ML-DFT (r2SCAN) predicts that Zr2Mn3Zn (space group P63/mmc) has an optical reflectivity R at 650 nm of 58.2 %. ML-DFT (r2SCAN) gives Mn6Nb2FeRh3 (space group C2) an optical reflectivity R at 650 nm of 59.4 %. ML-DFT (r2SCAN) gives Hf5Ti5Sn6 (space group Amm2) an optical reflectivity R at 650 nm of 53.1 %. ML-DFT (r2SCAN) gives Sr2Ag3Mg2 (space group C2/m) an optical reflectivity R at 650 nm of 75.5 %. ML-DFT (r2SCAN) gives BaCa2Pd6 (space group P6/mmm) an optical reflectivity R at 650 nm of 48.3 %. ML-DFT (r2SCAN) predicts that BaCuMgSi2 (space group I-4m2) has an optical reflectivity R at 650 nm of 42.4 %. ML-DFT (r2SCAN) predicts that HfCrGa2 (space group Pnma) has an optical reflectivity R at 650 nm of 52.1 %. ML-DFT (r2SCAN) gives NbFe2Zn (space group P4/mmm) an optical reflectivity R at 650 nm of 57.9 %. ML-DFT (r2SCAN) predicts that Pd4Te2Cu3 (space group C2/m) has an optical reflectivity R at 650 nm of 54.0 %. ML-DFT (r2SCAN) gives Zr2FePt5B2 (space group P4/mbm) an optical reflectivity R at 650 nm of 53.5 %. ML-DFT (r2SCAN) gives Hf2RuGa8 (space group P4/mmm) an optical reflectivity R at 650 nm of 57.1 %. ML-r²SCAN+rVV10 predicts that Sr2Rh3AgBi4 (space group P-4m2) has an optical reflectivity R at 650 nm of 52.8 %. ML-DFT (r2SCAN) predicts that Al4Fe3SbRh3W11 (space group R-3m) has an optical reflectivity R at 650 nm of 57.9 %. ML-DFT (r2SCAN) gives Sr3Rh4Zn4 (space group Immm) an optical reflectivity R at 650 nm of 58.7 %. ML-DFT (r2SCAN) predicts that Ca3Ir4Ta4 (space group Immm) has an optical reflectivity R at 650 nm of 47.1 %. ML-DFT (r2SCAN) gives LaAu2Al3 (space group C2/m) an optical reflectivity R at 650 nm of 55.0 %. ML-DFT (r2SCAN) gives La6AuZn5 (space group Cmmm) an optical reflectivity R at 650 nm of 60.3 %. ML-DFT (r2SCAN) gives YLa2Rh4Sn3 (space group P-4m2) an optical reflectivity R at 650 nm of 46.9 %. ML-DFT (r2SCAN) gives Mn11PtN2 (space group P4mm) an optical reflectivity R at 650 nm of 48.5 %. ML-DFT (r2SCAN) gives Ce2Rh4GaSi3 (space group P-4m2) an optical reflectivity R at 650 nm of 54.7 %. ML-DFT (r2SCAN) predicts that Y2Mn5B4 (space group Fmmm) has an optical reflectivity R at 650 nm of 48.4 %. ML-DFT (r2SCAN) gives AuNiAl2 (space group Fm-3m) an optical reflectivity R at 650 nm of 54.4 %. ML-DFT (r2SCAN) gives KGaSn7 (space group P-43m) an optical reflectivity R at 650 nm of 50.3 %. ML-DFT (r2SCAN) gives ZrV4Mn5 (space group P4/mmm) an optical reflectivity R at 650 nm of 49.6 %.